crystal & symmetry & functional & result \\
\hline
AuZrTe$_{2}$ & Amm2, no. 38 & ML-DFT (r2SCAN) & Im ε$_{inter}$ at ħω = 3 eV 13 \\
SbPSe & P2$_{1}$3, no. 198 & ML-DFT (r2SCAN) & highest longitudinal piezoelectric coefficient g 26 mV m/N \\